amorphous Zr$_{0.66}$Ti$_{0.27}$In$_{0.07}$ by ML-DFT (r2SCAN) (remark: a learned potential made the glass) => formation energy 0.09 eV/atom
amorphous Hf$_{0.49}$Si$_{0.27}$Ta$_{0.24}$O$_{2.12}$ by ML-r2SCAN+rVV10 (remark: a learned potential made the glass) => formation energy -3.31 eV/atom
amorphous Fe$_{0.26}$Si$_{0.11}$B$_{0.63}$ by ML-DFT (r2SCAN) (remark: a learned potential made the glass) => formation energy 0.09 eV/atom
amorphous Al$_{0.64}$Hf$_{0.18}$Si$_{0.18}$O$_{1.68}$ by ML-r2SCAN+rVV10 (remark: a learned potential made the glass) => formation energy -3.26 eV/atom
amorphous Fe$_{0.77}$Zr$_{0.09}$Si$_{0.06}$B$_{0.08}$ by ML-DFT (r2SCAN) (remark: a learned potential made the glass) => formation energy 0.00 eV/atom
amorphous Sc$_{0.66}$Al$_{0.34}$O$_{1.5}$ by ML-r2SCAN+rVV10 (remark: a learned potential made the glass) => formation energy -3.60 eV/atom
amorphous B57H43 at 1.620 g/cm³ by ML-r2SCAN+rVV10 (remark: a learned potential made the glass) => formation energy 0.03 eV/atom
amorphous Fe$_{0.68}$Mo$_{0.13}$B$_{0.19}$ by ML-DFT (r2SCAN) (remark: a learned potential made the glass) => formation energy 0.09 eV/atom
amorphous Al86W14 oxide by ML-r2SCAN+rVV10 (remark: a learned potential made the glass) => formation energy -3.01 eV/atom
amorphous Fe49Co43B8 by ML-DFT (r2SCAN) (remark: a learned potential made the glass) => formation energy 0.06 eV/atom
amorphous Zn47Ta26Nb27 oxide by ML-r2SCAN+rVV10 (remark: a learned potential made the glass) => formation energy -2.49 eV/atom
amorphous Ta63Al29P8 oxide by ML-r2SCAN+rVV10 (remark: a learned potential made the glass) => formation energy -3.02 eV/atom
amorphous AlTaO$_{x}$N$_{y}$ (Al:Ta = 51:49, O:N = 88:12) by ML-r2SCAN+rVV10 (remark: a learned potential made the glass) => formation energy -2.87 eV/atom
amorphous Ge48Ga22Se30 by ML-r2SCAN+rVV10 (remark: a learned potential made the glass) => formation energy -0.15 eV/atom
amorphous Sb25Te50Se20S5 by ML-r2SCAN+rVV10 (remark: a learned potential made the glass) => formation energy -0.02 eV/atom
amorphous Zn79Ti14La7 oxide by ML-r2SCAN+rVV10 (remark: a learned potential made the glass) => formation energy -2.06 eV/atom